Surrogate-model predictions

sinoite (disilicon dinitride oxide), pair made of B replacing Si and I replacing N (B(Si)–I(N)) | ML-estimated HSE06 | association energy (positive if bound) for B(Si)′ + I(N)^× -> (B(Si)–I(N))′ 1.12 eV
monoclinic hafnium oxide (P21/c), pair made of Na replacing Hf and Sc replacing Hf (Na(Hf)–Sc(Hf)) | surrogate HSE06 | association energy (positive if bound) for Na(Hf)^• + Sc(Hf)′ -> (Na(Hf)–Sc(Hf))^× 0.72 eV